In$_{0.75}$Ga$_{0.25}$As/Zn$_{0.1875}$Mg$_{0.8125}$Se heterostructure (substrate: Zn$_{0.375}$Cd$_{0.625}$Se(001)) | ML-HSE06 + spin-orbit coupling (remark: this method failed a lab check) | valence band step from Zn$_{0.1875}$Mg$_{0.8125}$Se to In$_{0.75}$Ga$_{0.25}$As: 1.6 eV